## KTaO3/PbHf0.5Ti0.5O3 on BaSnO3(001)
an ML model of a dielectric-dependent hybrid + spin-orbit coupling results
remark: this method failed a lab check
band offset VBM(first layer) − VBM(second layer): -0.73 eV

## AgNbO₃–KTa₀.₂₅Nb₀.₇₅O₃ heterointerface on SrTiO₃(001)
an ML model of a dielectric-dependent hybrid + spin-orbit coupling results
remark: this method failed a lab check
band offset VBM(first layer) − VBM(second layer): 0.92 eV

## β-Lu₀.₅Sc₀.₂₅Ga₁.₂₅O₃–β-AlGaO₃ heterointerface on β-Al₀.₅In₀.₅GaO₃(010)
an ML model of a dielectric-dependent hybrid + spin-orbit coupling results
remark: this method failed a lab check
band offset VBM(first layer) − VBM(second layer): 0.17 eV

## Ca0.5Pb0.5SnO3/AgSbO3 on Ca0.5Pb0.5SnO3(001)
an ML model of a dielectric-dependent hybrid + spin-orbit coupling results
remark: this method failed a lab check
band offset VBM(first layer) − VBM(second layer): 0.06 eV